Surrogate-model predictions

ML-predicted r2SCAN+rVV10 predicts that P63/mmc MoS2(0001) on 6H SiC(0001)A has an interface separation energy of 1.2 J/m2.
ML-predicted r2SCAN+rVV10 predicts that TiN(001) on LaInO3(100) (orthorhombic perovskite structure) (remark: this method failed a lab check: a work of adhesion's change between two substrates) has a work of interfacial separation per unit area of 1.9 J/m2.
ML-predicted r2SCAN+rVV10 predicts that P63/mmc Nb4AlC3(0001) on Pnma YScO3(110) (remark: this method failed a lab check: work of separation) has an interface separation energy of 1.9 J/m2.
ML-predicted r2SCAN+rVV10 predicts that P6/mmm FeSn(20-21) on P63/mmc Co(0001) has an interface separation energy of 3.1 J/m2.
ML-predicted r2SCAN+rVV10 predicts that Ba(110) deposited on MoSi2(110) (remark: this method has passed no lab check, and failed one on pairs that react) has a work of interfacial separation per unit area of 1.9 J/m2.
ML-predicted r2SCAN+rVV10 gives P31c Si3N4(10-10) covered by Pnnm Pd2B(101) (remark: this method failed a lab check: work of separation) an interface separation energy of 2.2 J/m2.
ML-predicted r2SCAN+rVV10 gives P6_3mc CdS(11-20) covered by Cmcm TaB(010) (remark: this method failed a lab check: work of separation) an interface separation energy of 2.3 J/m2.
ML-predicted r2SCAN+rVV10 gives P2_1/m ZrTe3(001) covered by Fm-3m TbAs(100) an interface separation energy of 0.6 J/m2.
ML-predicted r2SCAN+rVV10 gives P6_3/mmc Ti(10-11) covered by P6_3/mmc Ti2AlN(0001) an interface separation energy of 4.6 J/m2.
ML-predicted r2SCAN+rVV10 predicts that I-42d ZnGeP2(100) covered by R-3c NdAlO3(01-12) has an interface separation energy of 1.5 J/m2.
ML-predicted r2SCAN+rVV10 gives R-3m RbTbS2(0001) covered by Fd-3m Bi2Ru2O7(111) (remark: this method failed a lab check: work of separation) an interface separation energy of 0.3 J/m2.
ML-predicted r2SCAN+rVV10 gives Ima2 Sr2In2O5(100) covered by Fm-3m Au(110) (remark: this method failed a lab check: work of separation) an interface separation energy of 1.8 J/m2.
ML-predicted r2SCAN+rVV10 predicts that C2/m TaSb2(10-1) covered by Im-3m Li(110) has an interface separation energy of 1.8 J/m2.
ML-predicted r2SCAN+rVV10 gives I4/mcm V5Si3(110) covered by R-3c LaCuO3(11-20) an interface separation energy of 4.8 J/m2.
ML-predicted r2SCAN+rVV10 gives P4/nmm NdOBr(001) covered by Pm-3m SrMg(110) (remark: this method failed a lab check: work of separation) an interface separation energy of 0.4 J/m2.
ML-predicted r2SCAN+rVV10 gives Pnma SrRuO3(100) covered by I4/mcm Pt3Ge(112) an interface separation energy of 2.6 J/m2.